Estimates, from a fitted model

# ML-estimated specific resistance [μΩ cm]
AgNi2S2: 61
Ba2MgPb: 190
NdGdAl3: 71
Mn2Pb: 200
NaFe0.78In0.22Si: 320
WCePt2: 75
FVTiGe [#216]: 270
ZrV6Sn6: 160
Hf5Si3: 65
PrCuP2: 57
Pt0.94Au0.06Si2 [#191]: 51
ErPdPb: 68
Al2Os0.9Co0.1: 38
TeGa3: 44
PtAs [#74]: 48
Pb2.7Rh0.3: 80
Rh0.66Pb2.34: 80
PrFe2B2N: 110
Rh2InC: 44
LaB2Co2C: 43
BaNdHgIr5: 100
Lu2Ni3Ge2: 76
CuRh2: 13
Y3P4Pd7: 90